Estimated by a model fitted to DFT

ML-r²SCAN+rVV10 gives a HoTl(111)/HfPdSn(100) stack (remark: this method failed a lab check: work of separation) an ideal work of separation of 2.4 J m-2. ML-r²SCAN+rVV10 predicts that Cmc21 Rb2S3(010) on P4/nmm WO3(001) has an ideal work of separation of 0.6 J m-2. ML-r²SCAN+rVV10 predicts that a Ti₃Al(0001)/LaMg(110) stack has an ideal work of separation of 2.53 J m-2. ML-r²SCAN+rVV10 gives a Cs(110)/Hf₃Te₂(001) stack an ideal work of separation of 0.56 J m-2. ML-r²SCAN+rVV10 gives a PtSi(011)/SrMoO₄(001) stack (remark: this method failed a lab check: work of separation) an ideal work of separation of 0.92 J m-2. ML-r²SCAN+rVV10 predicts that P42/mnm GeO2(101) on P-421m BaTe3(100) has an ideal work of separation of 0.73 J m-2. ML-r²SCAN+rVV10 gives Fm-3m Ir(100) on Cmcm InPO4(001) (remark: this method failed a lab check: work of separation) an ideal work of separation of 1.58 J m-2. ML-r²SCAN+rVV10 predicts that a MgF₂(100)/BaSe(100) stack has an ideal work of separation of 0.56 J m-2.